At the ML-r²SCAN level, Ga1 N5 Rh6 (Immm, No. 71) shows a daylight transmittance of a 10 nm film of 22.2 %. At the ML-r²SCAN level, O9 Ra3 Sc2 Te1 (P6_3mc, No. 186) (calculated at 300 K) shows an ω at 90% κ_ph accumulation of 251 1/cm. At the ML-r²SCAN level, Cu1 Mn8 (Fmm2, No. 42) shows a (ρλ)_max (worst transport axis) of 25.7 ×10⁻¹⁶ Ω m². According to ML-r²SCAN+rVV10, trigonal MgBr2(0001) on a cubic C(100) substrate has a potential step due to the interface dipole of -0.29 eV. According to ML-r²SCAN+U, Ba1 Co1 F6 Mg1 (Cm, No. 8) has a bulk modulus divided by modulus of rigidity of 2.49. According to ML-r²SCAN+U, LiMnGe2O6 (C2/c) has a separation of the two highest valence bands in the VBM spin channel of 0.096 eV. At the ML-r²SCAN level, Ca2CuAlGe2 (Pmm2) shows an ε″ (interband, 0.5 eV) of 6.6. According to ML-r²SCAN, brownmillerite-type Ca2Al2O5 has a max. longitudinal piezo coefficient d of 3.0 pC/N.